Estimates for ideal, clean interfaces

P6/mmm NbAu2(10-10) on P63/mmc Ru(10-11) | surrogate r²SCAN+rVV10 | work of separation W_sep 5.53 J/m²
ScNbO4 (010) on top of CaMg2N2 (10-11) | surrogate r²SCAN+rVV10 | work of separation W_sep 1.16 J/m²
P4/mbm KAlF4(001) on Pna21 LiB3O5(100) | surrogate r²SCAN+rVV10 | work of separation W_sep 0.35 J/m²
P4/mmm TiAlN2(110) [rock salt (100)] on R-3m SrCN2(01-12) | surrogate r²SCAN+rVV10 (remark: this method failed a lab check: work of separation) | work of separation W_sep 1.03 J/m²
BaBr2 (001) on top of SiC2N4 (111) | surrogate r²SCAN+rVV10 | work of separation W_sep 0.74 J/m²
LuS (100) on top of LiCl (100) | surrogate r²SCAN+rVV10 (remark: this method failed a lab check: work of separation) | work of separation W_sep 0.82 J/m²
Sr(111) on NaCl(110) (rock salt structure) | surrogate r²SCAN+rVV10 (remark: this method failed a lab check: a work of adhesion's change between two substrates) | work of separation W_sep 0.45 J/m²
V3Ge (111) on top of Ba3V2O8 (0001) | surrogate r²SCAN+rVV10 (remark: this method failed a lab check: work of separation) | work of separation W_sep 1.04 J/m²